Learned estimates of DFT results for real and hypothetical materials (not simulated directly)

Crystal, Theory, Remark, Effective work function of the metal on the dielectric [eV]
NbSi₃/Al₂O₃, ML-r2SCAN meta-GGA, a learned potential made the glass; this method failed a lab check, 4.15
Au3Ta on amorphous HfO2, ML-r2SCAN meta-GGA, a learned potential made the glass; this method failed a lab check, 4.39
PtTi on amorphous Al2O3, ML-r2SCAN meta-GGA, a learned potential made the glass; this method failed a lab check, 4.01
crystalline Fe₃Ag/ZrO₂, ML-r2SCAN meta-GGA, a learned potential made the glass; this method failed a lab check, 4.17
Mo3Zn on amorphous HfO2 with 4.5 O/nm² between them, ML-r2SCAN meta-GGA, a learned potential made the glass; this method failed a lab check, 4.40
AlPd/HfSiO₄, ML-r2SCAN meta-GGA, a learned potential made the glass; this method failed a lab check, 4.28
crystalline Mn3HfN4 on amorphous ZrO2 with 2 O/nm² between them, ML-r2SCAN meta-GGA, a learned potential made the glass; this method failed a lab check, 4.19
crystalline HfTiN2 on amorphous HfO2, ML-r2SCAN meta-GGA, a learned potential made the glass; this method failed a lab check, 3.53
Y₃Ni/Al₂O₃, ML-r2SCAN meta-GGA, a learned potential made the glass; this method failed a lab check, 3.39
crystalline VW/HfO₂, ML-r2SCAN meta-GGA, a learned potential made the glass; this method failed a lab check, 3.94
crystalline Ru₃MgN₄/ZrO₂, ML-r2SCAN meta-GGA, a learned potential made the glass; this method failed a lab check, 4.07
TiFe on amorphous ZrO2, ML-r2SCAN meta-GGA, a learned potential made the glass; this method failed a lab check, 3.82
Hf3In on amorphous SiO2, ML-r2SCAN meta-GGA, a learned potential made the glass; this method failed a lab check, 3.93
"crystalline MoBe/ZrO₂, interfacial oxygen 4.5 nm⁻²", ML-r2SCAN meta-GGA, a learned potential made the glass; this method failed a lab check, 4.18
Cu₃Lu/HfO₂, ML-r2SCAN meta-GGA, a learned potential made the glass; this method failed a lab check, 3.53
Au3Cr on amorphous HfO2 with 4.5 O/nm² between them, ML-r2SCAN meta-GGA, a learned potential made the glass; this method failed a lab check, 5.44